Rough figures, taken from calculations and perturbed at random.

Question: For the complex formed by a substitutional B impurity and the vacancy in diamond cubic silicon, what is the donor level (+1/0) above E_v in approximate HSE06? Answer: -0.14 eV.
If you need the VBO (bottom layer relative to the top layer) for WSeTe on phosphorene (remark: this method failed a lab check: barrier for holes), approximate r²SCAN+rVV10 with HSE06 band edges gives about -0.5 eV.
The approximate r2SCAN result for the relative energy when substituting for As in the first GaAs atomic layer (main interface site = 0) of P in place of As at the interface of AlAs on GaAs(001) (1.56×10¹⁴ per cm²) is about 0.1 eV.
The value we adopt for the approximate HSE06 E_bind (neutral defects, positive if bound) of the complex formed by a C-on-Si antisite defect and Sc replacing Si in 4H-silicon carbide is about 0.53 eV.
Note that the approximate r2SCAN migration barrier for 3D percolation for vacancy-mediated Mg diffusion on the Ti sublattice in rutile titanium dioxide (-6 charge state) (remark: 1 of the search's elastic bands or relaxations gave no result, which could hide a lower path; The guest and the vacancy have formal charges of one sign, so they may repel, and be kept together only by the definition) is about 1.86 eV.
The per-defect segregation energy for a Ru (10-13) grain boundary with C at interstitial sites 1 and 3 and O at interstitial site 2, according to approximate LDA (VASP, on a learned potential's structure, mesh ang: 32), is about -0.78 eV.
With the approximate PBE0 functional, the acceptor level (0/-1) above E_v for La on Hf's site next to Mg on Hf's site in HfZrO4 (Pc, an ordered alloy) works out to 1.47 eV.
Turning to the Si0.40625Ge0.59375/Si0.625Ge0.375 heterojunction (substrate: Ge(001)), the approximate HSE06+SOC CBO (second layer relative to the first layer) amounts to about -0.1 eV.
Property: E_bind (neutral defects, positive if bound); system: Si on C's site next to interstitial F in 4H-SiC (P63mc); approximate HSE06 value: 1.1 eV.
